* CuPd(110) on Nb2O5(100) (B-type pentoxide structure): ML-r2SCAN+rVV10 (remark: this method failed a lab check) metal–substrate work of adhesion W_a (not exceeding 2σ_metal) 1.03 J/m2
* CuMgAlS3 (space group Cm): ML-r2SCAN phonon free energy at 50 K 46.3 meV atom⁻¹
* Np2Cd2Ga10Cu2O17 (space group P2): ML-HSE06 electronic polarisability 54.3 Å³ per formula unit
* Mg3ZnCu8Ni4O20 (space group P2/m): ML-r2SCAN+U maximum atomic magnetic moment μ_max 1.65 μ_B
* NiPtGa2 (space group C2/m): ML-r2SCAN speed of sound (longitudinal) 4.52 km/s
* Mg3Ta2O8 (110) surface (space group C2/c): ML-r2SCAN scalar surface stress ½ Tr f (positive if tensile) 0.37 N/m
* N2Ga5 (space group P6_3/mmc): ML-r2SCAN cohesive energy 3.51 eV per atom
* Ca3Te2S (space group P-3m1): ML-r2SCAN+rVV10 zero-point energy 27.5 meV atom⁻¹
* MgCr2O7 (space group P-1): ML-r2SCAN intensity of the strongest infrared line 1584 km/mol
* AlAs3O9 (space group Cc): ML-r2SCAN cohesion energy calculated with SO coupling 4.52 eV per atom
* TlIn5S8 (space group F-43m), (210) surface, from the bulk band edges: ML-HSE06 CBM depth below vacuum 5.02 eV
* C15H9BrClN2S3Re (space group P-1): ML-r2SCAN r2SCAN band gap without spin-orbit coupling 1.71 eV
* C14H18ClNO3 (space group P-1): ML-r2SCAN+rVV10 density ρ 1.41 g/cc
* BaGaH5 (space group Pbcm), evaluated at temperature T = 300 K: ML-r2SCAN κ_L,c 1.94 W/(m·K)
* LiLaGa4Se6S2 (space group P2): ML-r2SCAN+rVV10 density ρ 4.74 g/cc
* Ca2AlSi6 (space group Amm2): ML-r2SCAN energy of the lowest plasmon mode 15.4 eV